Properties predicted by machine learning for known or invented materials (not first-principles results)

Zr₇Pt₂Ba₂ [P4/mmm, #123] | ML-r2SCAN meta-GGA | estimated band gap: 0.0 eV
Ba₃Ca₅Sn₂Rh₃ [Imm2, #44] | ML-r2SCAN meta-GGA | estimated band gap: 0.0 eV
Ti₄W₅Re₃Au₃ [I4mm, #107] | ML-r2SCAN meta-GGA | estimated band gap: 0.0 eV
ThMn3V3Ag6Sn2O18 [P-1] | ML-TASK | estimated band gap: 0.8 eV
IrAl₄ [P2₁3, #198] | ML-r2SCAN meta-GGA | estimated band gap: 0.0 eV
CsPbCrF₆ [Imma, #74] | ML-r2SCAN+U+rVV10 | estimated band gap: 3.5 eV
TiNbCoPdSi₂ [Pmn2₁, #31] | ML-r2SCAN meta-GGA | estimated band gap: 0.0 eV
Cd₃Al [C2/m, #12] | ML-r2SCAN meta-GGA | estimated band gap: 0.0 eV
La₄C₂S [R3̄m, #166] | ML-r2SCAN meta-GGA | estimated band gap: 0.0 eV
WMn₄Sb₄ [P3̄1m, #162] | ML-r2SCAN meta-GGA | estimated band gap: 0.0 eV
V2Ni9Pd [P4/mmm] | ML-r2SCAN meta-GGA | estimated band gap: 0.0 eV
Ga2Sb6N9 [P-62m] | ML-r2SCAN meta-GGA | estimated band gap: 0.0 eV